Machine-learning estimates, not calculations

cubic ErAuSn(110)/cubic CaF2(110)
functional: ML-predicted r²SCAN+rVV10
interfacial work of separation: 1 J m-2

cubic RbF(100)/cubic BaSnO3(110)
functional: ML-predicted r²SCAN+rVV10
interfacial work of separation: 0.5 J m-2

P63/mcm Ti5Si3(10-11) on C2/m Lu2Si2O7(010)
functional: ML-predicted r²SCAN+rVV10
remark: this method failed a lab check: work of separation
interfacial work of separation: 2.4 J m-2

Fm-3m Li3Sb(111) on P3121 GaPO4(0001)
functional: ML-predicted r²SCAN+rVV10
interfacial work of separation: 2.6 J m-2

FeB-type ZrGe(010)/orthorhombic TiSi(110)
functional: ML-predicted r²SCAN+rVV10
interfacial work of separation: 2.4 J m-2

hexagonal WC(10-10)/cubic CdS(111)B
functional: ML-predicted r²SCAN+rVV10
remark: this method failed a lab check: work of separation
interfacial work of separation: 0.8 J m-2

tetragonal CaHI(001)/pyrite-type RuSe2(100)
functional: ML-predicted r²SCAN+rVV10
interfacial work of separation: 0.6 J m-2

tetragonal Pd4Se(100)/half-Heusler LiZnN(100)
functional: ML-predicted r²SCAN+rVV10
remark: this method failed a lab check: work of separation
interfacial work of separation: 2.4 J m-2

orthorhombic Sr3GeO(100)/tetragonal LaOF(100)
functional: ML-predicted r²SCAN+rVV10
interfacial work of separation: 1.3 J m-2

tetragonal InGaSb2(001) [zincblende (100)]/trigonal Te(10-10)
functional: ML-predicted r²SCAN+rVV10
interfacial work of separation: 0.4 J m-2

fcc Cu(100)/hexagonal Mo2GaC(0001)
functional: ML-predicted r²SCAN+rVV10
interfacial work of separation: 4.4 J m-2

cubic SrHg(110)/cubic MgAl2O4(110)
functional: ML-predicted r²SCAN+rVV10
remark: this method failed a lab check: work of separation
interfacial work of separation: 1.2 J m-2

trigonal Ti6O(10-10)/cubic Li2S(111)
functional: ML-predicted r²SCAN+rVV10
remark: this method failed a lab check: work of separation
interfacial work of separation: 1.4 J m-2

Pm-3m LaZn(110) on Pm-3m HoHg(100)
functional: ML-predicted r²SCAN+rVV10
interfacial work of separation: 2.2 J m-2

orthorhombic Nb3B4(001)/tetragonal TaAs(103)
functional: ML-predicted r²SCAN+rVV10
interfacial work of separation: 3.8 J m-2

cubic NbN(100)/orthorhombic Co2Si(101)
functional: ML-predicted r²SCAN+rVV10
interfacial work of separation: 3.3 J m-2

bcc V(110)/hexagonal ZrNi3(10-10)
functional: ML-predicted r²SCAN+rVV10
interfacial work of separation: 5 J m-2

zircon-type YVO4(100)/cubic KBr(110)
functional: ML-predicted r²SCAN+rVV10
interfacial work of separation: 0.7 J m-2

I-43m Pd16S7(110) on F-43m AgI(110)
functional: ML-predicted r²SCAN+rVV10
remark: this method failed a lab check: work of separation
interfacial work of separation: 1.1 J m-2

Al(111) on top of N-ended MoN(11−20)
functional: ML-predicted r²SCAN+rVV10
remark: this method has passed no lab check, and failed one on pairs that react
interfacial work of separation: 2 J m-2

orthorhombic Ir3Si4(100)/orthorhombic GeS(100)
functional: ML-predicted r²SCAN+rVV10
remark: this method failed a lab check: work of separation
interfacial work of separation: 1.5 J m-2

hexagonal perovskite Ba5Ta4O15(0001)/orthorhombic LaGaO3(110)
functional: ML-predicted r²SCAN+rVV10
interfacial work of separation: 1.1 J m-2

cubic LaRu2(100)/fcc Pb(100)
functional: ML-predicted r²SCAN+rVV10
interfacial work of separation: 1.9 J m-2

Fm-3m ThN(110) on P-31m BaSb2O6(10-12)
functional: ML-predicted r²SCAN+rVV10
remark: this method failed a lab check: work of separation
interfacial work of separation: 3.2 J m-2

trigonal HfTe2(0001)/rock-salt TbN(100)
functional: ML-predicted r²SCAN+rVV10
remark: this method failed a lab check: work of separation
interfacial work of separation: 0.5 J m-2

cubic Tl2PtCl6(110)/orthorhombic antiperovskite Sr3SiO(001)
functional: ML-predicted r²SCAN+rVV10
interfacial work of separation: 1.6 J m-2

hexagonal BaAg5(10-10)/hexagonal Co(0001)
functional: ML-predicted r²SCAN+rVV10
interfacial work of separation: 2.1 J m-2

K(110) on top of LiTaO3(11−20)
functional: ML-predicted r²SCAN+rVV10
remark: this method failed a lab check: a work of adhesion's change between two substrates
interfacial work of separation: 0.9 J m-2

monoclinic Sr2B2O5(001)/orthorhombic perovskite NaMgF3(010)
functional: ML-predicted r²SCAN+rVV10
interfacial work of separation: 0.9 J m-2

Fm-3m MgS(100) on Pnma SrCaGe(100)
functional: ML-predicted r²SCAN+rVV10
interfacial work of separation: 0.5 J m-2

cubic LaNi2(100)/cubic Xe(111)
functional: ML-predicted r²SCAN+rVV10
remark: this method failed a lab check: work of separation
interfacial work of separation: 0.2 J m-2

hexagonal Mg(0001)/orthorhombic PdGe(101)
functional: ML-predicted r²SCAN+rVV10
interfacial work of separation: 2.1 J m-2